* P-3m1 Sc2C(01-11) on Pm-3m ScF3(100): ML-r2SCAN+rVV10 with HSE06 band edges (remark: this method failed a lab check) electron Schottky barrier 1.23 eV
* Mo(110) on ZrO2(101) (tetragonal zirconia structure): ML-r2SCAN+rVV10 (remark: this method failed a lab check) W_sep 1.90 J/m²
* NiCrSe2 (P21/c): ML-r2SCAN+rVV10 shear modulus μ 22.1 GPa
* BiAc6O12 (R-3, rhombohedral): ML-r²SCAN Drude plasma energy ħΩ_p 0.68 eV
* InxGa1−xAs (x = 0.8125)–Cd0.6875Mg0.3125Se0.8125Te0.1875 heterointerface, (001) orientation, at the in-plane lattice constant of In0.3125Al0.6875As0.75P0.25: ML-HSE06 + SOC (remark: this method failed a lab check) valence band offset (In0.8125Ga0.1875As relative to Cd0.6875Mg0.3125Se0.8125Te0.1875) 0.74 eV
* amorphous Si82Sr18 oxide: ML-r2SCAN+rVV10 (remark: a learned potential made the glass) ΔEf -3.05 eV atom⁻¹
* BiAgO2 (0001) surface (P3m1, trigonal): an ML model of the study of adsorption in HSE06 (starting from r2SCAN's structures) HSE06 adsorption energy of S 0.54 eV
* ordered MgTe0.875S0.125 (I-42m, tetragonal): ML-r²SCAN r2SCAN electronic dielectric constant 4.89